Within ML-r²SCAN, rhombohedral Pd$_{2}$Zr$_{9}$NaS$_{18}$ (R$\bar{3}$, #148) is found to have a formation energy from the elements of -1.64 eV per atom.

Within ML-r²SCAN+rVV10 with HSE06 band edges, cubic TaN(100) on an orthorhombic BaTiO$_{3}$(010) substrate (remark: this method failed a lab check) is found to have an E$_{c}$ − E$_{F}$ at the interface of 0.19 eV.

S$_{\mathrm{Au}}$ in orthorhombic TaAuS$_{3}$ (Pnma, #62) was studied in ML-HSE06 (remark: further charges may be stable), where its acceptor ionization energy (0/1-) equals 0.71 eV.

Within ML-HSE06 + SOC, the Ga$_{0.25}$Al$_{0.75}$P/GaSb$_{0.0625}$As$_{0.9375}$ interface, (001) orientation, at the in-plane lattice constant of AlAs$_{0.4375}$P$_{0.5625}$ (remark: this method failed a lab check) is found to have a valence band offset (Al$_{0.75}$Ga$_{0.25}$P relative to GaAs$_{0.9375}$Sb$_{0.0625}$) of -1.10 eV.

Within ML-r²SCAN, hexagonal Ir$_{2}$Mo$_{2}$B (P6$_{3}$/mmc, #194) is found to have an intraband plasma frequency of 4.69 eV.

BSiBaO$_{x}$N$_{y}$ glass (B:Si:Ba = 36:36:28, O:N = 86:14) was studied in ML-r²SCAN+rVV10 (remark: a learned potential made the glass), where its mass density ρ$_{m}$ equals 3.49 g/cm3.

The (21-1) surface of EuMoO4F (P21/c) (from the bulk band edges) was studied in ML-r²SCAN, where its ionisation energy equals 7.79 eV.

non-crystalline Al$_{81}$C$_{19}$ (2.202 g/cc) was studied in ML-r²SCAN+rVV10 (remark: a learned potential made the glass), where its Young's modulus equals 117 GPa.

Within ML-r²SCAN, a dilute Ti impurity in A15 wolfram is found to have a heat of solution with respect to the pure elemental solute of -0.39 eV.

Within ML-r²SCAN, orthorhombic TiSb (titanium monoantimonide) (Pmm2, #25) is found to have an estimated energy gap of 0.00 eV.

AgMg(110) on a SnO2-terminated cubic perovskite-type BaSnO$_{3}$(001) substrate was studied in ML-r²SCAN+rVV10 (remark: this method failed a lab check), where its work of separation equals 1.83 J/m2.

a NiB/GaN(000$\bar{1}$) stack was studied in ML-r²SCAN with HSE06 band edges (remark: this method failed a lab check), where its E$_{c}$ − E$_{F}$ at the interface equals 0.49 eV.

Within an ML model of the study of adsorption in HSE06+D4 (starting from r²SCAN+rVV10's structures), the (001) face of tetragonal Ir$_{3}$PdNi$_{4}$ (P4mm, #99) is found to have an E$_{ads}$ of CO (HSE06+D4) of -1.75 eV.

Within ML-r²SCAN with HSE06 band edges, F on O's site in Al17O21N3 (P1) (remark: further charges may be stable) is found to have a (1+/0) defect level above the top of the valence band of 5.43 eV.

amorphous Si48Al36Y16 oxynitride with 34% N was studied in ML-r²SCAN (remark: a learned potential made the glass), where its energy of formation per atom equals -2.44 eV per atom.

Within ML-r²SCAN, tetragonal Ag$_{6}$Ga$_{8}$Zn$_{2}$Mn$_{3}$Sc (I4/mmm, #139) is found to have an intraband plasma frequency of 4.04 eV.

Within ML-r²SCAN+rVV10 with HSE06 band edges, N$_{\mathrm{S}}$ in orthorhombic TiBa$_{2}$S$_{4}$ (Pnma, #62) (remark: further charges may be stable) is found to have a (1+/0) defect level above the top of the valence band of 0.82 eV.

Within ML-r²SCAN with HSE06 band edges, Cl$_{\mathrm{O}}$ in monoclinic Sr$_{2}$GeO$_{4}$ (strontium orthogermanate) (P2$_{1}$/c, #14) (remark: further charges may be stable) is found to have a (1+/0) defect level above the top of the valence band of 4.20 eV.

a ScIr$_{2}$/CdZnTe$_{2}$(001) stack was studied in ML-r²SCAN, where its specific interface energy γ$_{i}$ equals 0.51 J/m2.

monolayer PbI2 on ZrC(100) was studied in ML-r²SCAN+rVV10 with HSE06 band edges (remark: this method failed a lab check), where its E$_{c}$ − E$_{F}$ at the interface equals -0.33 eV.

Within ML-r²SCAN+rVV10, monoclinic Al$_{2}$O$_{3}$(100) with an orthorhombic CoGe$_{2}$(201) overlayer (remark: this method failed a lab check) is found to have a work of separation of 0.45 J/m2.

The (11$\bar{2}$2) face of trigonal V$_{8}$Mn$_{2}$TiZrSi$_{2}$ (P312, #149) was studied in ML-r²SCAN, where its specific surface energy equals 2.36 J/m2.

Within ML-r²SCAN+rVV10, Sr8As5Cl (I-4) is found to have a CBM effective mass of 0.37 mₑ.

Within ML-r²SCAN, amorphous Sr45Si38Al9Y8 oxynitride with 31% N (remark: a learned potential made the glass) is found to have an estimated E$_{gap}$ (incl. tail states) of 2.81 eV.

The (001) face of orthorhombic OsCaO$_{3}$ (Cmcm, #63) (from the bulk band edges) was studied in ML-HSE06, where its ionisation energy equals 4.92 eV.

The (112) face of tetragonal GaHfMn$_{2}$ (I4/mmm, #139) was studied in an ML model of the study of adsorption in HSE06+D4 (starting from r²SCAN's structures), where its adsorption energy of chlorine from HSE06 with the D4 dispersion correction equals -2.37 eV.

Within ML-HSE06, triclinic Sn$_{2}$Ga$_{2}$Hf$_{3}$Ca$_{2}$S$_{13}$ (P$\bar{1}$, #2) is found to have an estimated energy gap of 1.97 eV.

Within ML-r²SCAN, tetragonal ZnCuYLa (P4mm, #99) is found to have an electron-phonon resistivity at 300 K of 48 micro-ohm cm.

The (01$\bar{1}$2) face of rhombohedral ZrCu$_{2}$Br$_{6}$ (R$\bar{3}$, #148) was studied in ML-r²SCAN+rVV10, where its specific surface energy equals 0.18 J/m2.

rhombohedral Am$_{3}$NaRb$_{4}$S$_{8}$ (R$\bar{3}$m, #166) was studied in ML-r²SCAN+rVV10, where its estimated energy gap equals 0.00 eV.

The (001) face of monoclinic Sr$_{6}$Si$_{2}$Se (P2$_{1}$/c, #14) (from the bulk band edges) was studied in ML-r²SCAN, where its ionisation energy equals 2.60 eV.

Within ML-PBEsol, trigonal Hf$_{2}$Y$_{5}$Sm$_{5}$N$_{7}$ (P3m1, #156) (remark: 4f levels left out) is found to have an estimated energy gap of 0.00 eV.